TaSe2/ZrSe2 monolayer contact; ML-r²SCAN+rVV10 with HSE06 band edges (remark: this method failed a lab check); Schottky barrier Φ_n: 0.64 eV
monolayer HfSe2 on Bi(0001); ML-r²SCAN+rVV10 with HSE06 band edges (remark: this method failed a lab check); Schottky barrier Φ_n: 0.19 eV